Estimates for ideal, clean interfaces

* cubic AcH<sub>2</sub>(110)/orthorhombic LaYO<sub>3</sub>(001) junction: ML-estimated r2SCAN+rVV10 (remark: this method failed a lab check: work of separation) interfacial work of separation 1.25 J m-2
* cubic Fe<sub>3</sub>O<sub>4</sub>(111)/hexagonal Pt<sub>2</sub>B(0001) junction: ML-estimated r2SCAN+rVV10 interfacial work of separation 3.21 J m-2
* Zr(0001)/LaOBr(001) stack: ML-estimated r2SCAN+rVV10 (remark: this method failed a lab check: a work of adhesion's change between two substrates) interfacial work of separation 0.8 J m-2
* hexagonal TaS<sub>2</sub>(0001)/orthorhombic BaZnF<sub>4</sub>(010) junction: ML-estimated r2SCAN+rVV10 (remark: this method failed a lab check: work of separation) interfacial work of separation 0.27 J m-2
* hexagonal Ta<sub>2</sub>GaC(0001)/hexagonal Hf<sub>5</sub>Ge<sub>3</sub>(0001) junction: ML-estimated r2SCAN+rVV10 interfacial work of separation 4.37 J m-2
* C2/m Nb2Se(100) on Fm-3m Co2MnSi(110): ML-estimated r2SCAN+rVV10 interfacial work of separation 2.55 J m-2
* CuZn(110)/Ru-ended RuSi(111) stack: ML-estimated r2SCAN+rVV10 (remark: this method has passed no lab check, and failed one on pairs that react) interfacial work of separation 3.01 J m-2
* Fm-3m Pd(110) on Pnma SrHfO3(001): ML-estimated r2SCAN+rVV10 (remark: this method failed a lab check: work of separation) interfacial work of separation 1.67 J m-2